Surrogate-model predictions for materials that may not exist (not simulated directly):

* Ca2Ag7In in P-4m2: ML-r2SCAN absorptive part of the interband relative permittivity at 0.5 eV 100